Estimates, from a fitted model

For each compound: ML-estimated direct gap [eV]; ML-estimated band gap [eV]; ML-estimated nanoindentation hardness [GPa]; ML-estimated enthalpy of formation [eV/atom]
SnCl4: 4.97 4.6 0.56 -1.1
TaPO: 1.28 1.0 12.6 -1.8
Ga1.08Fe0.92O3: 2.91 2.3 10.4 -2.0
NdAl3Ga3N7: 4.29 3.7 14.9 -1.2
Cd2GaGe2As5: 0.78 0.8 5.0 -0.18
Mg2Bi2O7: 2.13 2.4 8.0 -1.7
AgBiI3.96Br0.04: 1.81 1.7 0.62 -0.37
LiPb4ClO4: 3.30 3.0 1.74 -1.3
LaISe (P4/nmm, tetragonal): 2.87 2.9 1.46 -2.1
Sm3Gd4Ho6Nb3O27: 4.46 4.0 8.1 -3.7
Al3Sb8: 0.72 0.59 2.40 -0.16
Rb2PtN2: 1.74 1.2 2.40 -0.21
(SnH3NH3)3Bi2Cl9 (P63/mmc, hexagonal): 3.67 2.7 0.82 -0.57
KTmHgTe3 (Cmcm, orthorhombic): 1.51 1.6 1.05 -1.0
KErMgSe3: 3.37 3.0 1.68 -1.8
ordered Sn0.5Ge0.5S2: 3.30 3.1 2.07 -0.46
Zn2Os2O7 (Fd-3m, cubic): 0.23 0.17 10.8 -1.3
Nb0.001W0.999Se2: 1.66 1.5 4.13 -0.65
KMgBr3: 5.94 6.2 0.52 -1.9
NdSiTe3: 1.35 1.1 1.88 -0.9
ErCuSnSe3 (Cmcm, orthorhombic): 1.54 1.2 1.91 -1.0
Si0.084Ge0.8019Ga0.0891Au0.025: 0.86 0.72 5.4 0.01
Cs2AgIn(IBr2)2 (Fm-3m, cubic): 1.94 2.3 0.95 -1.3
Ag4Sb6PbS12: 1.70 1.5 0.83 -0.28
Mn2Sb2S5: 1.53 1.4 1.31 -0.62
NaCu1.3Sn0.7O4: 2.19 1.6 4.09 -1.3
Eu1.5Sr1.5Ag2Ge2S8: 2.22 2.3 2.21 -1.3
ZnIn2GeAs4: 0.86 0.68 5.1 -0.25
Na2CrC2: 1.41 1.0 4.11 0.09
K2Ba2Hg3S8: 2.54 2.5 1.35 -1.1
(ZrH3NH3)3Bi2Cl9: 3.28 2.6 1.14 -0.8
TaNS (C2/m): 1.86 1.3 7.2 -1.1